triclinic Ga$_7$InSr$_4$Sb$_7$As [#2] | ML-r²SCAN+rVV10 | effective mass of holes: 0.39 m0
amorphous SiO$_2$/HfO$_2$ stack with an oxide layer whose cations are 50% lutetium and 50% thulium | ML-r2SCAN (remark: a learned potential made the glass; this method failed a lab check; the HfO2 is largely crystalline) | V$_{th}$ shift: -0.239 V
monoclinic Cd$_4$SiSe$_6$ [#9], paired Si-on-Cd and Cd-on-Si antisites, charge: 0 | ML-r²SCAN+rVV10 | swap energy ΔE$_{swap}$ for two nearby atoms: 1.88 eV
monoclinic ordered GaAs$_{0.2}$P$_{0.8}$ [#4] | ML-r²SCAN+rVV10 | estimated E$_g$: 1.74 eV
PbGeTeSe [Cm], neutral Se vacancy, Se-rich | ML-r²SCAN+rVV10 | defect formation energy: 2.34 eV
amorphous Ta0.7Nd0.3O2.2 on monolayer MoS2 | ML-r²SCAN with hybrid band edges (remark: a learned potential made the glass; this method failed a lab check; 4f levels left out) | electron barrier height: 1.88 eV
orthorhombic FeCeB$_4$ [#55] | ML-r2SCAN | rigidity modulus: 182 GPa
tetragonal LaSbOSe$_2$ [#129] | ML-r²SCAN+rVV10 | conduction-band effective mass: 0.135 m0
rhombohedral Hf$_2$O$_3$ [#167], (10$\bar{1}$4)-oriented surface | ML-r2SCAN | E$_{ad}$ of F using r²SCAN: -3.19 eV
orthorhombic MnScSi [#62], (101)-oriented surface | ML-r2SCAN | E$_{ad}$ of O using r²SCAN: -3.03 eV
monoclinic VSc$_{25}$As$_{12}$Se$_{18}$S [#12], (100)-oriented surface | ML-RPBE | ΔE_CO* (RPBE): -0.58 eV
Ce(001) on N-ended TaN(0001) (tungsten carbide structure) | ML-r²SCAN+rVV10 (remark: this method failed a lab check) | separation work: 5.30 J m⁻²